Estimates from a network trained on simulations for real and hypothetical materials

| compound | symmetry | theory | remark | result |
|---|---|---|---|---|
| CoS₃TlU | Cmcm, No. 63 | ML-DFT-r2SCAN | - | absorptive part of the interband relative permittivity at 0.5 eV 6 |
| LaNb3O9 | P21/m | ML-r2SCAN shifted to the HSE06 gap | - | photon energy hν at the 10 per micron onset of direct absorption 4.7 eV |
| Ir₃Ni₃Ti₂ | R3̄m, No. 166 | ML-DFT-r2SCAN | probably metallic, and in good metals electrons carry most of the heat | κL,min 1.2 W/(m·K) |
| La2ScCo9 | R-3m | ML-DFT-r2SCAN | - | lateral contraction ratio ν 0.42 |
| Ba₃Pt₂Sc₄ | C2/m, No. 12 | ML-DFT-r2SCAN | - | absorptive part of the interband relative permittivity at 0.75 eV 38 |
| cubic LaSn₃(111)/orthorhombic NiSi(011) interface | - | ML-r2SCAN+rVV10 | - | contact potential difference -1.0 eV |
| Ir₃ScV₂ | P4/mmm, No. 123 | ML-DFT-r2SCAN | - | CIELAB lightness 81 |
| C₁₇RbSc₂₂ | P1̄, No. 2 | ML-DFT-r2SCAN | - | maximum plasma frequency 1.4 eV |